Machine-learning estimates, not calculations

wurtzite GaN, (N_i + C_N) complex
functional: surrogate HSE06
pairing energy (C_N^0 + N_i^+2 ⇌ (C_N–N_i)^+2, > 0 is attractive): 3.02 eV